Estimates, from a fitted model

# ML-estimated band gap [eV]; ML-estimated melting point [K]; ML-estimated heat conductivity [W/m·K]
SrZnSe1.7Br0.3 | 2.7, 1442, 0.73
Mn0.94Ge0.574Si0.246Bi2.02Te5 | 0.31, 859, 0.8
Ca3B2P4 | 1.8, 1438, 4.3
V2Cd0.97Sr0.03O6 | 2.4, 1193, 3.4
RbPrSiSe4 | 2.7, 1261, 0.80
TmRh3B4O12 | 2.4, 1612, 6.5
Rb2SnTe3 | 1.3, 849, 0.61
SrVCuS3 | 1.0, 1365, 1.4
Co0.34Ni0.66TiO3 | 2.3, 1773, 3.4
Ho0.74Yb0.26ScO3 | 4.1, 2413, 3.1
K2BeCl4 | 7.7, 771, 1.3
Sb4Bi3S10 | 1.3, 903, 0.8
In0.8Ga0.2P | 1.6, 1295, 15
SrNb2P2O11 (space group Cm) | 3.4, 1533, 2.0
CoMn2O4 | 1.8, 1809, 5.2
Sr2Zn0.1Cd0.9P2 | 1.7, 1476, 1.5